These calculated values have been blurred a little, so none is exact.

Within approximate r²SCAN, the (3+/2+) triple donor level above the valence band for N on O's site next to interstitial Li in monoclinic HfO2 (P21/c) comes to about 1.25 eV.
The predicted three-dimensional diffusion barrier (upper limit) for Al migration by the interstitial mechanism in TiO2 (P42/mnm, rutile, charge +3), using approximate r²SCAN, is about 1.5 eV.
Next is the In0.25Ga0.75As/GaAs(001) heterojunction with an interfacial Bi_As defect (1.56×10¹⁴ per cm²), where approximate HSE puts the impurity segregation energy (interface minus bulk GaAs) at 0.0 eV.
With approximate r²SCAN, the solute–vacancy pair binding energy (negative = repulsive) for Re migration by the vacancy mechanism in Mo (Im-3m, bcc, on Mo's site, paired with a vacancy of Mo) is 0.2 eV.
With the approximate HSE functional, the metastable (2-/3-) triple acceptor level below the conduction band for Ca_Zr-La_Zr in m-ZrO2 works out to 3.10 eV.
